The following values are all machine-learning estimates of the named functional's results, rather than calculations or measurements. Some random noise has been added.

Checked the estimated DFT-HSE06 association energy (neutral defects, positive means attraction) for fluorine replacing germanium next to interstitial boron (F_Ge–B_i) in zinc-blende SiGe (#216, an ordered alloy) and got 3.7 eV.
The estimated DFT-HSE06 number for the total binding energy (energy released on assembling the neutral cluster from isolated neutral defects) of a vacancy with two As on neighbouring lattice sites in Ge is about 2.6 eV.
Next is a complex of a vanadium interstitial and As on a lattice site in Si, where estimated DFT-HSE06 puts the pair binding energy (energy released on pairing) for neutral defects at 0.4 eV.
For Ca on Ge's site next to interstitial Li in zinc-blende SiGe (F-43m, an ordered alloy), estimated DFT-HSE06 gives the binding energy (positive if they attract) (between neutral defects) as 2.0 eV.
Q: What is the estimated DFT-HSE06 pairing energy for neutral pair from neutral constituents (energy cost of separating the pair) for the Re–S complex (Re_Si–S_i) in Si? A: 0.9 eV.
The estimated DFT-HSE06 functional places the binding energy (positive if they attract) (between neutral defects) for a Ru interstitial complexed with Bi incorporated on the Ge sublattice in zinc-blende Si0.5Ge0.5 (F-43m, ordered alloy) at 0.1 eV.
In estimated DFT-HSE06, the binding energy of the complex for neutral defects (positive means attraction) associated with the (Nb_i + C_i) complex in Si-I is about 1.6 eV.
Result for the Cr_Si–Ag_i center in zinc blende Si0.5Ge0.5 (an ordered alloy), estimated DFT-HSE06 level, binding energy (positive if they attract) (between neutral defects): 2.74 eV.
Estimated DFT-HSE06 | Ba on Si's site next to Re on Ge's site in zinc-blende SiGe (F-43m, an ordered alloy) | binding energy (positive if they attract) (between neutral defects) | 2.2 eV
We consider Cl on Ge's site next to interstitial Pd in diamond-cubic Ge (Fd-3m), for which the estimated DFT-HSE06 binding energy of the complex (neutral defects, positive = bound) is 2.0 eV.
